ML-r2SCAN+rVV10 predicts that the (001) OSb2Sr4 surface in I4/mmm, no. 139 has an E_vac − E_VBM of 3.51 eV.
ML-r2SCAN+rVV10 gives the (10-2) face of cesium zinc hydride CsZnH3 in P2_1/m, no. 11 an E_vac − E_VBM of 4.71 eV.
ML-r²SCAN gives the (0001) face of indium molybdenum fluoride InMo3F12 in R-3, no. 148 an E_vac − E_VBM of 5.42 eV.
ML-r²SCAN predicts that the (100) BaCaFLiO4Si surface in P2_1/c, no. 14 has an E_vac − E_VBM of 5.52 eV.